Surrogate-model predictions

formula; theory; work of separation W_sep [J/m^2]
SrRuO3(100) covered by Co2AlSi2(11-20); ML-estimated r2SCAN+rVV10; 2.22